Surrogate-model predictions

Pm-3m Ti3AlN(111) on Pm-3m LaCd(110); surrogate r2SCAN+rVV10; ideal work of separation 2.47 J/m²
CuAl$_2$(101)/LaCuOS(102); surrogate r2SCAN+rVV10 (remark: this method failed a lab check: work of separation); ideal work of separation 1.24 J/m²
hexagonal Co(0001)/InP(110); surrogate r2SCAN+rVV10 (remark: this method failed a lab check: work of separation); ideal work of separation 2.1 J/m²
YGe(111)/SrNbO$_3$(010); surrogate r2SCAN+rVV10; ideal work of separation 1.75 J/m²
HoTe(100)/hexagonal BN(0001); surrogate r2SCAN+rVV10 (remark: this method failed a lab check: work of separation); ideal work of separation 0.31 J/m²
BaSnF6(11-20) [R-3] covered by CuAl2(101) [I4/mcm]; surrogate r2SCAN+rVV10 (remark: this method failed a lab check: work of separation); ideal work of separation 0.45 J/m²
V$_3$B$_2$(201)/KLaTe$_2$(10$\bar{1}$4); surrogate r2SCAN+rVV10 (remark: this method failed a lab check: work of separation); ideal work of separation 1.32 J/m²
Ce(111) in contact with N-terminated tungsten carbide-type TaN(0001); surrogate r2SCAN+rVV10 (remark: this method has passed no lab check, and failed one on pairs that react); ideal work of separation 5.56 J/m²
cubic TaN(100)/TlInTe$_2$(211); surrogate r2SCAN+rVV10 (remark: this method failed a lab check: work of separation); ideal work of separation 1 J/m²
Pnma CsPbBr3(010) on Fm-3m NaBr(100); surrogate r2SCAN+rVV10; ideal work of separation 0.37 J/m²
NdZn(110)/Ge$_2$ON$_2$(100); surrogate r2SCAN+rVV10 (remark: this method failed a lab check: work of separation); ideal work of separation 3.08 J/m²
Sc$_2$O$_2$S(0001)/LaP(100); surrogate r2SCAN+rVV10; ideal work of separation 0.73 J/m²